Estimates for ideal, clean interfaces

estimated r2SCAN+rVV10 gives α2-Ti3Al(10-10)/fcc Al(111) a work of separation of 3.27 J/m². estimated r2SCAN+rVV10 gives Pm-3m LaZn(110) on I4/mcm Mo2B(211) a work of separation of 3.13 J/m².